Surrogate-model predictions

## 4H-SiC, F on C's site next to interstitial Co
ML-estimated HSE06 results
remark: shallow levels aren't counted
transition level for +3/+2 relative to the VBM: 0.18 eV

## anatase (TiO2), Ga on the Ti sublattice adjacent to the Mn_i defect
ML-predicted HSE06 results
remark: shallow levels aren't counted
0/-1 level relative to the VBM: 3.37 eV

## ferroelectric orthorhombic HfO2, complex of silver on the hafnium site and fluorine replacing an oxygen atom
ML-predicted HSE06 results
pair binding energy (Ag_Hf(+1) + F_O(+1) → Ag_Hf–F_O(+2)): 0.32 eV

## wurtzite GaN (space group P63mc), interstitial Mn and the Co_i defect on neighbouring sites
ML-HSE06 results
binding energy (positive if they attract) (Fermi level at the conduction band's bottom): 0.64 eV

## bixbyite In2O3, nearest-neighbor pair of an In interstitial and a C atom occupying an O site
surrogate HSE06 results
reaction energy gain for C_O(+5) + In_i(+3) → C_O–In_i(+8): -3.64 eV

## α-Al2O3 (space group R-3c), Ni on Al's site next to interstitial Cu
surrogate HSE06 results
binding energy when E_F lies at the conduction band's bottom: 1.03 eV

## HfZrO4 (space group Pc), W on Hf's site next to interstitial Fe, an ordered alloy
ML-estimated HSE06 results
remark: shallow levels aren't counted
transition level above valence band (-1/-2): 4.8 eV

## GeO2 (space group P42/mnm), interstitial Cr atoms carrying total charge +3, rutile
ML-predicted HSE06 results
long-range migration barrier: 1.32 eV

## InGaZnO4 (space group P2/m), nearest-neighbor pair of a fluorine atom at an interstitial site and a Na_In substitution, an ordered alloy
surrogate HSE06 results
remark: shallow levels aren't counted
-1/-2 ionization level above the VBM: 1.46 eV

## Si (space group Fd-3m), interstitial Cr atoms carrying total charge +3, diamond-cubic
surrogate HSE06 results
kinetic barrier to long-range diffusion: 1.26 eV

## zinc-blende GaP, interstitial As atoms, q = -1
ML-HSE06 results
kinetic barrier to long-range diffusion: 0.89 eV

## monoclinic ZrO2, In_Zr substitution paired with a Ti_Zr substitution
ML-predicted HSE06 results
remark: shallow levels aren't counted
energy of the 0/-1 transition above the valence band top: 0.67 eV

## β-Ga2O3, Si in place of one O atom paired with a Ni_i interstitial
ML-estimated HSE06 results
remark: shallow levels aren't counted
transition level below conduction band (-1/-2): 0.2 eV

## zinc-blende InP, nearest-neighbor pair of Mn in place of one In atom and a Li_In substitution
surrogate HSE06 results
remark: shallow levels aren't counted
transition level below conduction band (0/-1): 1.07 eV

## alpha-quartz SiO2 (space group P3221), single Te atom replacing O adjacent to C on the O sublattice
estimated HSE06 results
remark: shallow levels aren't counted
(0/-1) level measured from the valence band maximum: 5.27 eV

## rutile SnO2, Al on Sn's site next to Be on Sn's site
ML-HSE06 results
remark: shallow levels aren't counted
thermodynamic charge transition level (+2/+1) from the valence band: 0 eV